Estimated by a model fitted to DFT

| Formula | Method | Remark | Work of separation [J m-2] |
|---|---|---|---|
| hexagonal Ru(10-10)/Mn5Si3-type Ti5Si3(10-10) | estimated r²SCAN+rVV10 | - | 6.01 |
| Fm-3m Co(111) on P63/mmc Zn(0001) | estimated r²SCAN+rVV10 | - | 3.02 |
| hexagonal Cd(0001)/orthorhombic ZrTe5(010) | estimated r²SCAN+rVV10 | - | 0.37 |
| MgCu2-type ScNi2(100)/cubic Ta3Al2C(100) | estimated r²SCAN+rVV10 | - | 4.4 |
| pyrochlore-type La2Zr2O7(110)/orthorhombic BaNb2O6(010) | estimated r²SCAN+rVV10 | - | 0.81 |
| β-Co(100)/orthorhombic ZnSb(100) | estimated r²SCAN+rVV10 | this method failed a lab check: work of separation | 2.55 |
| monoclinic Ta2O5(100)/rhombohedral BaSnF6(01-12) | estimated r²SCAN+rVV10 | - | 0.81 |
| Fm-3m PrH2(111) on Cmcm Pd3Te2(021) | estimated r²SCAN+rVV10 | - | 2.04 |
| hexagonal WB2(10-12)/rhombohedral InF3(01-12) | estimated r²SCAN+rVV10 | this method failed a lab check: work of separation | 1.34 |
| TiAl3-type NbGa3(001)/cubic PbSe(100) | estimated r²SCAN+rVV10 | this method failed a lab check: work of separation | 1.26 |
| Ama2 Sr2SnS4(010) on Fd-3m Lu2Sn2O7(110) | estimated r²SCAN+rVV10 | - | 1.03 |
| zircon-type HfSiO4(100)/orthorhombic ZnCl2(110) | estimated r²SCAN+rVV10 | - | 0.66 |